CaSn0.5Ti0.5O3/LaGa0.5Sc0.5O3 heterojunction on a (001) PrScO3 substrate
functional: an ML model of a dielectric-dependent hybrid + spin-orbit coupling
remark: this method failed a lab check
conduction band offset Ec(LaGa0.5Sc0.5O3) − Ec(CaSn0.5Ti0.5O3): 1.87 eV

PbTiO3/LaGa0.5Sc0.5O3 on NaSbO3(001)
functional: an ML model of a dielectric-dependent hybrid + spin-orbit coupling
remark: this method failed a lab check
conduction band offset Ec(LaGa0.5Sc0.5O3) − Ec(PbTiO3): 3.01 eV